# Output of a DFT surrogate for known or invented materials

ML-r2SCAN meta-GGA predicts that Sr₂ZnPd₃Al₄ (No. 115) has a wavelength (dip in reflectance) of 577 nm.
ML-r2SCAN meta-GGA predicts that Mg12Sc2Ag8Rh5 (P-4m2) has a wavelength (dip in reflectance) of 475 nm.